Surrogate-model predictions

Formula  Space group  Case  Functional  Result
β-Si3N4  P63/m  In on Si's site next to In on Si's site  estimated HSE  E_bind (positive = bound) for (In(Si)-In(Si))^- from In(Si)^- + In(Si)^0 0.14 eV
low quartz (SiO2)  -  As-for-Si substitution adjacent to an As-for-O substitution (AsSi–AsO)  ML-HSE  E_bind (positive = bound) for Fermi energy at the conduction band edge 0.32 eV